Estimates for ideal, clean interfaces

| formula | functional | remark | work of separation [J/m²] |
|---|---|---|---|
| hexagonal NiAs (10-11) on top of orthorhombic Nb₂C (100) | ML-predicted r2SCAN+rVV10 | - | 3.81 |
| cubic BaZrO₃ (110) on top of tetragonal ZrO₂ (001) | ML-predicted r2SCAN+rVV10 | - | 2.11 |
| cubic Rb₂Te (111) on top of tetragonal MgSiAs₂ (100) | ML-predicted r2SCAN+rVV10 | - | 0.76 |
| Pm-3m TiTc(100) on P42/mnm GeO2(100) | ML-predicted r2SCAN+rVV10 | this method failed a lab check: work of separation | 3.93 |
| cubic TiRu (100) on top of tetragonal RuO₂ (100) | ML-predicted r2SCAN+rVV10 | - | 5.74 |
| Fm-3m Pt(100) on Pm-3m PrB6(111) | ML-predicted r2SCAN+rVV10 | - | 3.44 |
| tetragonal TaTe₄ (100) on top of tetragonal ZnGeAs₂ (110) | ML-predicted r2SCAN+rVV10 | this method failed a lab check: work of separation | 0.48 |
| tetragonal RuO₂ (101) on top of cubic Li₃Sb (111) | ML-predicted r2SCAN+rVV10 | this method failed a lab check: work of separation | 1.68 |
| orthorhombic YGe₃ (010) on top of orthorhombic Co₂Si (001) | ML-predicted r2SCAN+rVV10 | - | 3.16 |
| Pm-3m SrTiO3(110) on R-3m NaInSe2(10-14) | ML-predicted r2SCAN+rVV10 | - | 0.64 |
| tetragonal AgGaTe₂ (110) on top of orthorhombic Na₂PtO₂ (001) | ML-predicted r2SCAN+rVV10 | - | 0.53 |
| Al (111) on top of IrO₂ (101) | ML-predicted r2SCAN+rVV10 | this method has passed no lab check, and failed one on pairs that react | 4.22 |
| Pm-3m ThRh3(100) on P63/mcm Y5Si3(10-10) | ML-predicted r2SCAN+rVV10 | - | 4.88 |
| tetragonal Co₂B (101) on top of rhombohedral RbYS₂ (10-11) | ML-predicted r2SCAN+rVV10 | this method failed a lab check: work of separation | 0.89 |
| Nb (110) on top of α-silicon nitride-type Si₃N₄ (0001) | ML-predicted r2SCAN+rVV10 | this method failed its lab check | 2.99 |
| orthorhombic Cu₃Al (100) on top of hexagonal AuSn (10-11) | ML-predicted r2SCAN+rVV10 | - | 2.07 |
| orthorhombic Hf₃AlN (010) on top of cubic Ag (111) | ML-predicted r2SCAN+rVV10 | - | 3.06 |
| hexagonal Ta₂AlC (0001) on top of tetragonal Pa (110) | ML-predicted r2SCAN+rVV10 | - | 4.67 |
| hexagonal Nb₂GaC (0001) on top of cubic ZrRh₃ (111) | ML-predicted r2SCAN+rVV10 | - | 5.04 |
| cubic FeSi (110) on top of trigonal Te (10-10) | ML-predicted r2SCAN+rVV10 | - | 1.64 |
| Cmc21 Bi2SiO5(110) on R-3c InF3(10-14) | ML-predicted r2SCAN+rVV10 | - | 1.79 |
| cubic GaSb (100) on top of cubic GaAs (100) | ML-predicted r2SCAN+rVV10 | - | 1.07 |
| tetragonal TiAl₃ (001) on top of cubic NbO (100) | ML-predicted r2SCAN+rVV10 | - | 3.7 |
| orthorhombic AlInN₂ (010) [wurtzite (10-10)] on top of tetragonal RbAgO (110) | ML-predicted r2SCAN+rVV10 | - | 1.12 |
| P42/mmc PtS(101) on Fm-3m K2Te(111) | ML-predicted r2SCAN+rVV10 | - | 0.42 |
| orthorhombic V₃B₄ (001) on top of cubic V₃Si (100) | ML-predicted r2SCAN+rVV10 | - | 5.03 |
| trigonal Li₂ZrF₆ (10-10) on top of orthorhombic Cs₂P₃ (001) | ML-predicted r2SCAN+rVV10 | - | 0.21 |
| Ba (110) on top of Nb₂O₅ (111) | ML-predicted r2SCAN+rVV10 | this method failed a lab check: a work of adhesion's change between two substrates | 1.93 |
| tetragonal CoF₂ (110) on top of rhombohedral CuInO₂ (01-12) | ML-predicted r2SCAN+rVV10 | - | 0.78 |
| tetragonal Cr₅B₃ (001) on top of cubic TmMg (110) | ML-predicted r2SCAN+rVV10 | - | 3.76 |
| P63mc MoN(11-20) on Pnma Ni2Ge(001) | ML-predicted r2SCAN+rVV10 | - | 3.7 |
| hexagonal NbN (10-10) on top of hexagonal NiAs (10-10) | ML-predicted r2SCAN+rVV10 | - | 1.25 |